Estimated by a model fitted to DFT

Cs (100) [Im$\bar{3}$m] deposited on GeS (100) [Pnma] by ML-r2SCAN+rVV10 (remark: this method failed a lab check: work of separation) -> separation work 0.53 J m⁻²
Ga(010) on Na2O(110) (antifluorite structure) by ML-r2SCAN+rVV10 (remark: this method failed a lab check: a work of adhesion's change between two substrates) -> ideal work of separation (W$_{sep}$) 1.21 J m⁻²
NbGa$_{3}$ (001) [I4/mmm] deposited on La (0001) [P6$_{3}$/mmc] by ML-r2SCAN+rVV10 -> separation work 2.64 J m⁻²
W (100) [Im$\bar{3}$m] deposited on LaRu$_{2}$ (110) [Fd$\bar{3}$m] by ML-r2SCAN+rVV10 -> separation work 5.62 J m⁻²
Ti$_{3}$AlC (100) [Pm$\bar{3}$m] deposited on Li$_{2}$CeP$_{2}$ (0001) [P$\bar{3}$m1] by ML-r2SCAN+rVV10 (remark: this method failed a lab check: work of separation) -> separation work 1.44 J m⁻²
BaWO$_{4}$ (112) [I4$_{1}$/a] deposited on Si (100) [Fd$\bar{3}$m] by ML-r2SCAN+rVV10 -> separation work 1.05 J m⁻²
Cu(111) on Al-ended V2AlC(0001) (211 MAX structure) by ML-r2SCAN+rVV10 (remark: this method has passed no lab check, and failed one on pairs that react) -> ideal work of separation (W$_{sep}$) 3.46 J m⁻²
Ca (100) [Fm$\bar{3}$m] deposited on LaCuOS (001) [P4/nmm] by ML-r2SCAN+rVV10 (remark: this method failed a lab check: work of separation) -> separation work 2.63 J m⁻²